Rough figures, taken from calculations and perturbed at random.

Turning to C on N's site next to interstitial H in beta-Si3N4 (P63/m), the approximate r2SCAN meta-GGA transition level above valence band (+2/0) amounts to -0.2 eV.
According to approximate PBE0, the transition level above valence band (-2/-4) for a Sr dopant on a Hf site neighboring a Sr dopant on a Hf site (Sr_Hf–Sr_Hf) in baddeleyite-type HfO2 (remark: the host may rearrange around Sr_Hf–Sr_Hf(-2)) equals 2.50 eV.
This section concerns an Y dopant on a Hf site neighboring a C dopant on an O site (Y_Hf–C_O) in HfO2 (Pca2_1, No. 29) (remark: the host may rearrange around C_O–Y_Hf(+5); C_O–Y_Hf(+5) may not be converged; the host may rearrange around C_O–Y_Hf(+3)), whose transition level above valence band (+5/+3) in approximate HSE06 hybrid DFT is 2.4 eV.
Based on approximate PBE0, the transition level above valence band (-1/-2) for a Ti dopant on a Hf site neighboring a N dopant on an O site (Ti_Hf–N_O) in HfZrO4 (Pc, No. 7, ordered alloy phase) is estimated at about 4.7 eV.
If you need the transition level above valence band (+2/0) for a Sb dopant on a Ge site neighboring an As dopant on a Ge site (Sb_Ge–As_Ge) in argutite (GeO2), approximate r2SCAN meta-GGA gives about 2.90 eV.
In approximate HSE06 hybrid DFT, the transition level above valence band (+2/+1) associated with a Be dopant on a Ga site neighboring an As dopant on a N site (Be_Ga–As_N) in GaN (remark: As_N–Be_Ga can rearrange into a lower defect) is about 0.6 eV.
Approximate HSE06 hybrid DFT transition level above valence band (+2/0) for an O-site vacancy neighboring a Mg dopant on a Ti site (V_O–Mg_Ti) in antiferrodistortive SrTiO3 (remark: sensitive to the host's soft mode; the perfect host can distort, which the reference lacks; the host may rearrange around Mg_Ti–v_O(+2)): 0.77 eV.
The approximate PBE0 result for the transition level above valence band (+3/+1) of C on O's site next to Sc on Zr's site in monoclinic ZrO2 (P21/c) (remark: C_O–Sc_Zr(+3) has rearranged away from the named sites) is about 3.43 eV.
Result for an O-site vacancy neighboring a C dopant on an O site (V_O–C_O) in monoclinic HfO2 (remark: at or just beyond a band edge in HSE06), approximate r2SCAN meta-GGA level, transition level above valence band (-2/-3): 4.61 eV.
We consider Ta on Hf's site next to Y on Hf's site in HfO2 (Pca21) (remark: some electrons of Ta_Hf–Y_Hf(-5) may be the host's own; Ta_Hf–Y_Hf(-5) may not be converged; some electrons of Ta_Hf–Y_Hf(-6) may be the host's own; Ta_Hf–Y_Hf(-6) may not be converged), for which the approximate r2SCAN meta-GGA transition level above valence band (-5/-6) is 4.88 eV.
The approximate HSE06 hybrid DFT transition level above valence band (-1/-2) for an O-site vacancy neighboring an Al dopant on a Hf site (V_O–Al_Hf) in baddeleyite-type HfO2 is about 5.35 eV.
For a substitutional P impurity neighboring a substitutional P impurity (P_Si–P_Si) in Si, we find the approximate HSE06 hybrid DFT transition level above valence band (+1/0) to be 0.32 eV.
